Values estimated by a neural network for possibly hypothetical materials (not first-principles results).

Task: estimate the ML-r2SCAN+rVV10 result for the Sn_Te + Te_Sn antisite pair in Sn₄TeSe₃ (space group R3m) (charge: 0).
Answer: swap energy ΔE_swap for two nearby atoms 1.4 eV

Task: estimate the ML-DFT (r2SCAN) result for the Ta_U + U_Ta antisite pair in UTaN (space group P4/nmm) (charge: 0).
Answer: swap energy ΔE_swap for two nearby atoms 2.2 eV

Task: estimate the ML-DFT (r2SCAN) result for the Mn_Ni + Ni_Mn antisite pair in Mn₃Cr₄Ni₈ (space group R-3m) (charge: 0).
Answer: swap energy ΔE_swap for two nearby atoms 0.2 eV

Q: What does ML-DFT (r2SCAN) give for the Mn_Rb + Rb_Mn antisite pair in Rb₄Mn₂BiP (space group Amm2) (charge: 0)?
A: The swap energy ΔE_swap for two nearby atoms is 2.2 eV.